Surrogate-model predictions

Pm-3m FeNi3(110) on P4/mmm NbIr(101) was studied in surrogate r2SCAN+rVV10, where its interface separation energy equals 4.89 J/m².

Within surrogate r2SCAN+rVV10, a fcc Pd(111)/cubic Nb3Pt(110) stack is found to have an interface separation energy of 5.05 J/m².

an orthorhombic CaAg(111)/bcc W(100) stack was studied in surrogate r2SCAN+rVV10, where its interface separation energy equals 2.44 J/m².

Within surrogate r2SCAN+rVV10, C2/m Ni3Sn4(001) on Pm-3m VTc(100) is found to have an interface separation energy of 3.51 J/m².

Pa-3 ZnSe2(100) on P63mc BeO(11-20) was studied in surrogate r2SCAN+rVV10, where its interface separation energy equals 0.42 J/m².

P6/mmm YCo5(0001) on Fm-3m YSe(100) was studied in surrogate r2SCAN+rVV10, where its interface separation energy equals 2.46 J/m².

a cubic MgPd(110)/cubic GeTe(110) stack was studied in surrogate r2SCAN+rVV10 (remark: this method failed a lab check: work of separation), where its interface separation energy equals 1.26 J/m².

Within surrogate r2SCAN+rVV10, Pnma BeAl2O4(100) on P-3m1 SrMg2As2(10-11) is found to have an interface separation energy of 1.69 J/m².

Fm-3m ThN(100) on F-43m ThNiSn(110) was studied in surrogate r2SCAN+rVV10 (remark: this method failed a lab check: work of separation), where its interface separation energy equals 1.79 J/m².

Within surrogate r2SCAN+rVV10, Immm Ti3B4(001) on F-43m BN(110) (remark: this method failed a lab check: work of separation) is found to have an interface separation energy of 2.45 J/m².

Within surrogate r2SCAN+rVV10, a hexagonal Hf5Si3(10-10)/perovskite YScO3(001) stack (remark: this method failed a lab check: work of separation) is found to have an interface separation energy of 2.77 J/m².

a tetragonal Na2HgO2(001)/β-KBiS2(11-20) stack was studied in surrogate r2SCAN+rVV10, where its interface separation energy equals 0.33 J/m².

Within surrogate r2SCAN+rVV10, a tetragonal W5Si3(110)/rhombohedral RbLaS2(10-11) stack (remark: this method failed a lab check: work of separation) is found to have an interface separation energy of 0.89 J/m².

Within surrogate r2SCAN+rVV10, a CaCu5-type YCo5(10-10)/cubic NbC(100) stack is found to have an interface separation energy of 3.32 J/m².

Within surrogate r2SCAN+rVV10, an anti-PbCl2-type Cs2S(100)/orthorhombic Y3GaO6(110) stack is found to have an interface separation energy of 0.67 J/m².

Fm-3m Pd(111) on Cmce LaOS(111) was studied in surrogate r2SCAN+rVV10 (remark: this method failed a lab check: work of separation), where its interface separation energy equals 1.4 J/m².

Within surrogate r2SCAN+rVV10, F-43m YNiBi(100) on P42/mnm ZnSb2O6(100) is found to have an interface separation energy of 2.46 J/m².

Within surrogate r2SCAN+rVV10, a wurtz-stannite Cu2CdSiSe4(010)/wurtz-stannite AgCd2GaS4(010) stack is found to have an interface separation energy of 0.81 J/m².

Within surrogate r2SCAN+rVV10, a tetragonal Zr2Ni(101)/cubic Ar(111) stack (remark: this method failed a lab check: work of separation) is found to have an interface separation energy of 0.16 J/m².

a tetragonal MnIr(112)/rhombohedral CaCN2(01-12) stack was studied in surrogate r2SCAN+rVV10 (remark: this method failed a lab check: work of separation), where its interface separation energy equals 1.44 J/m².

Within surrogate r2SCAN+rVV10, a tetragonal Dy2O2Te(101)/rhombohedral NaInS2(10-11) stack is found to have an interface separation energy of 0.93 J/m².

Within surrogate r2SCAN+rVV10, an orthorhombic PtGe2(110)/hcp Tl(10-10) stack is found to have an interface separation energy of 1.02 J/m².

Within surrogate r2SCAN+rVV10, an orthorhombic BaMgF4(010)/tetragonal BaWO4(001) stack is found to have an interface separation energy of 0.57 J/m².

Within surrogate r2SCAN+rVV10, a wurtzite CuI(11-20)/rock-salt KI(100) stack is found to have an interface separation energy of 0.21 J/m².